Machine-learning estimates, not calculations

monoclinic HfO2, nearest-neighbor pair of Te in place of one O atom and Ba substituting for Hf by ML-estimated HSE06 -> binding energy of the pair in charge state +2 3.62 eV